Estimates, from a fitted model

compound | ML-estimated ΔH_f [eV per atom]
Ca2Ge12Te3PbSe13 is -0.46
Cu2NF is -0.31
LaBiO4 is -2.20
PrNbBr2O2 is -2.62
Ir6La4Sn3 is -0.75
PdCl is -0.47
Cr0.4Fe2.43O4 is -1.81
MnCdO3 is -1.68
Pd16O7 [I-43m] is -0.31
ErP3 is -0.86
Cs3FeF6 is -2.89
NICl6 is -0.03
Cs14Cd5Br24 is -1.79
CaGaRhO4F [C2/c, monoclinic] is -2.21
GdSi2 is -0.61
Mn3CoW3O13 is -2.15
As0.24P0.76 is -0.04
IrF2 is -1.27
SrCl2K12O6 is -1.64
H4BrO4F [Pnma] is -0.48
Ti2Fe3P [P63/mmc, hexagonal] is -0.66
Fe(PSe2)2 is -0.23
MnAg2O3 is -1.01
Eu(AlH4)2 is -0.26